ML-r²SCAN predicts that HgGePd6AuO11 in Cmmm, orthorhombic has an energy of formation of -0.69 eV/atom.
ML-r²SCAN+rVV10 with HSE06 band edges gives a Fe_{Sr} center in SrSn3S4 in Pm, monoclinic (remark: further charges may be stable) a transition level above valence band (0/-1) of 0.83 eV.
ML-r²SCAN with HSE06 band edges predicts that RuAl/6H-SiC(000-1) (remark: this method failed a lab check) has an electron barrier of 1.87 eV.
ML-r²SCAN with HSE06 band edges predicts that a Tl_{i} center in Tl6As4S9 in P1, triclinic (in the growth that favours it most) (remark: further charges may be stable) has a formation energy with Fermi level in mid gap of 1.12 eV.
ML-r²SCAN+rVV10 gives CsRbCa2Sb2 in P4mm, tetragonal an estimated band gap of 1.91 eV.
ML-r²SCAN+rVV10 with HSE06 band edges gives MoSi2(110)/ML PtSe2 (remark: this method failed a lab check) an electron barrier of 0.85 eV.
ML-r²SCAN gives Li12TiIn3 in P4/mmm, tetragonal a shear modulus of 16.1 GPa.
ML-r²SCAN on a learned potential's paths predicts that Be migration by the vacancy mechanism in Be2TiO4 in P4322 (charge: 2, path: the easiest) has a migration barrier of 0.92 eV.
ML-r²SCAN with HSE06 band edges gives YB12/ZnO(0001) (remark: this method failed a lab check) an electron barrier of -0.73 eV.
ML-r²SCAN+rVV10 gives 2L-NbTi2Te2 (remark: this method failed a lab check) a work of separation of 0.396 J/m².
ML-r²SCAN gives MoIr on InAs(001) an interface energy of 1.26 J/m².
ML-RPBE predicts that a (100) slab of Nd23Se32 in P1, triclinic has an adsorption energy of H by RPBE of -0.48 eV.
ML-r²SCAN+rVV10 gives C7H7N3O3 in Pmn21 a bulk modulus of 15.9 GPa.
ML-r²SCAN gives the (101) surface of Ti2MnSi2 in P4/mbm a work function of 4.12 eV.
ML-r²SCAN predicts that Cs2KAlH6 in Fm-3m, cubic has a shear modulus of 14.8 GPa.
ML-r²SCAN+rVV10 gives a (110) slab of BaScTlTe3 in P-4b2, tetragonal (from the bulk band edges) an ionization energy of 4.45 eV.
ML-r²SCAN+rVV10 with HSE06 band edges gives WC(10-10) on Rb2P3(011) (remark: this method failed a lab check) an electron barrier of 1.06 eV.
ML-r²SCAN gives Ba2SrTeO6 in R-3, rhombohedral a shear modulus of 43.5 GPa.
ML-r²SCAN predicts that Nb3Ni3Pd14 in Cmce, orthorhombic has a bulk modulus of 198 GPa.
ML-r²SCAN+rVV10 with HSE06 band edges predicts that P-6m2 WN(0001) on P-4m2 AlGaAs2(112) [zincblende (110)] (remark: this method failed a lab check) has an electron barrier of 0.59 eV.
ML-r²SCAN gives a (211) slab of ScNbRu2 in Fm-3m, cubic a surface energy of 2.65 J/m2.
ML-r²SCAN+rVV10 gives amorphous Ge19In81 (remark: a learned potential made the glass) a formation energy of 0.07 eV/atom.
ML-r²SCAN+rVV10 gives monolayer PtTe2 on Zr(0001) a unrelaxed work of separation of 2.17 J/m².
ML-r²SCAN predicts that RhTi deposited on ZrO2, with 7 interfacial O atoms per nm² (remark: a learned potential made the glass) has a unrelaxed work of separation of 3.92 J/m².
ML-r²SCAN gives Hf3Ni2Cu in Cmmm, orthorhombic a plasma frequency of 4.39 eV.
ML-r²SCAN+rVV10 gives amorphous Hf18Se64Si18 (remark: a learned potential made the glass) a Young's modulus of 25.1 GPa.
ML-r²SCAN with HSE06 band edges gives a H_{i} center in half-Heusler niobium iron antimonide (in the growth that favours it most) (remark: further charges may be stable) a formation energy with Fermi level in mid gap of 1.21 eV.
ML-r²SCAN predicts that amorphous Fe58B27Co15 (remark: a learned potential made the glass) has a formation energy of -0.02 eV/atom.
an ML model of a dielectric-dependent hybrid with spin–orbit coupling gives β-AlIn0.5Ga0.5O3/β-Al0.75Ga1.25O3 on β-AlIn0.5Ga0.5O3(001) (remark: this method failed a lab check) an electron barrier from the first layer into the second of 0.40 eV.
an ML model of a dielectric-dependent hybrid with spin–orbit coupling gives the LaInO3/Ba0.5Ca0.5HfO3 heterojunction on Ba0.5Pb0.5TiO3(001) (remark: this method failed a lab check) a hole barrier from the first layer into the second of 0.72 eV.
ML-r²SCAN predicts that Ir in dilute solid solution in Mo (molybdenum) in Im-3m, cubic has a heat of solution from its element of 0.34 eV.
ML-r²SCAN+rVV10 with HSE06 band edges predicts that the GeO2(0001) (quartz structure)–W(110) interface has an electron barrier of 0.83 eV.